Estimates from a network trained on simulations:

Compound & Space group & System & Theory & Remark & Result \\
\hline
bilayer CoPdSe4 & - & - & ML-r2SCAN+rVV10 & this method failed a lab check & work of separation 0.651 J/m² \\
As solute in Ru at 700 K & - & - & ML-r2SCAN meta-GGA & - & free energy of segregation to grain boundaries -0.94 eV \\
Rh$_{6}$CuIn$_{5}$ (1 0 0) surface & C2/m & - & ML-r2SCAN meta-GGA & - & work function 4.55 eV \\
amorphous SiO$_{2}$–HfO$_{2}$ dielectric stack incorporating a layer of Po–Al–O with cation fractions of 75% Po and 25% Al & - & - & ML-r2SCAN meta-GGA & a learned potential made the glass; this method failed a lab check; the HfO2 is largely crystalline & threshold shift -0.754 V \\
non-crystalline Y$_{0.67}$Te$_{0.33}$O$_{x}$ & - & - & ML-r2SCAN meta-GGA & a learned potential made the glass & static dielectric constant 17.6 \\
ordered Ga$_{0.5}$Al$_{0.5}$As & I$\bar{4}$2d & neutral Ga vacancy, μ_Ga at the Ga-rich limit & ML-r2SCAN+rVV10 & - & formation energy 4.14 eV \\
Er$_{12}$ZnTe$_{7}$Rh$_{4}$ & C2/m & - & ML-r2SCAN meta-GGA & - & shear modulus 33.3 GPa \\
Mg3NiPt2Co3 & I-4c2 & - & ML-r2SCAN meta-GGA & - & bulk modulus 132 GPa \\
Sr$_{3}$LaGe$_{2}$ & Pmc2$_{1}$ & - & ML-r2SCAN meta-GGA & - & shear modulus 19.0 GPa \\
amorphous Sr78Ni16Zr6 oxide & - & - & ML-r2SCAN+rVV10 & a learned potential made the glass & formation energy -2.80 eV/atom \\
Pb(001)/rutile-type SnO$_{2}$(100) stack & - & - & ML-r2SCAN+rVV10 with HSE06 band edges & - & electron barrier -0.71 eV \\
Ca$_{3}$Y$_{2}$Cr$_{5}$P$_{10}$Pd$_{5}$ & I4/mmm & - & ML-r2SCAN meta-GGA & - & bulk modulus 99 GPa \\
CuSn2As3 & Cc & - & ML-r2SCAN meta-GGA & - & bulk modulus 63 GPa \\
CAS2 (CaAl$_{2}$Si$_{2}$O$_{8}$) & P$\bar{3}$ & at 300 kelvin & ML-r2SCAN meta-GGA & - & isotopically pure lattice thermal conductivity 7.8 W/(m K) \\
Sn8B & R-3m & - & ML-r2SCAN meta-GGA & - & formation energy 0.13 eV per atom \\
junction between Si$_{0.03125}$Ge$_{0.96875}$ and GaAs$_{0.75}$Sb$_{0.25}$ on GaAs(001) & - & - & ML-HSE06 + SOC & this method failed a lab check & electron barrier from the first layer into the second 0.01 eV \\
Al$_{2}$Ti$_{3}$N$_{6}$ & C2/m & - & ML-r2SCAN meta-GGA & - & predicted band gap 0.50 eV \\
ThRuAsO & P4/nmm & - & ML-r2SCAN meta-GGA & without LO-TO splitting & highest zone-center phonon frequency 446 cm⁻¹ \\
amorphous Al53Y40Si7 oxide & - & - & ML-r2SCAN meta-GGA & a learned potential made the glass & predicted gap with tail states 4.29 eV \\
rhombohedral RbDyS$_{2}$(0001)/hexagonal ZnS(10$\bar{1}$0) [4H polytype] & - & - & ML-r2SCAN+rVV10 with HSE06 band edges & 4f levels left out & valence offset (film less substrate) 3.21 eV \\
cubic Rb$_{2}$SnCl$_{6}$(110)/cubic BaSnO$_{3}$(100) interface & - & - & ML-r2SCAN+rVV10 & this method failed a lab check & work of separation 0.36 J/m² \\
Al$_{4}$(P$_{2}$O$_{6}$)$_{3}$ (1 0 0) surface & P2$_{1}$/c & - & an ML model of the study of adsorption in HSE06+D4 (starting from r2SCAN+rVV10's structures) & - & adsorption energy of CO by HSE06+D4 -0.54 eV \\
Ba9Ca8AgAs6N5 & I-4 & - & ML-r2SCAN+rVV10 & - & mean lattice thermal conductivity with one isotope of each element at 300 K by the Boltzmann equation in r2SCAN 1.10 W/(m K) \\
In4Bi9Sb3 & P-42m & - & ML-r2SCAN meta-GGA & - & predicted band gap 0.00 eV \\
V$_{2}$IrAg & P4/mmm & - & ML-r2SCAN meta-GGA & - & plasma frequency 4.35 eV \\
Ca$_{2}$TeI$_{2}$ & P$\bar{3}$m1 & - & ML-HSE06 hybrid DFT & - & predicted band gap 3.41 eV \\
NiBi2 on In2AsP(110) & - & - & ML-r2SCAN with HSE06 band edges & this method failed a lab check & electron barrier 0.02 eV \\
Mg$_{2}$Ru$_{2}$S$_{5}$ & C2 & - & ML-r2SCAN meta-GGA & - & formation energy -0.92 eV per atom \\
SrLaCuTe$_{3}$ & Cmcm & - & ML-r2SCAN+rVV10 & - & formation energy -1.45 eV per atom \\
Sb$_{3}$AsS$_{6}$ & P4/mbm & at 300 kelvin & ML-r2SCAN meta-GGA & - & isotopically pure lattice thermal conductivity 1.04 W/(m K) \\
Rb$_{3}$Gd$_{2}$YSe$_{6}$ & Cc & - & ML-HSE06 hybrid DFT & - & electronic permittivity 4.89 \\
Sr$_{2}$Pt$_{2}$Pb$_{2}$C$_{2}$I$_{3}$ (10$\bar{1}$0) surface & R$\bar{3}$m & - & ML-r2SCAN+rVV10 & - & work function 4.03 eV \\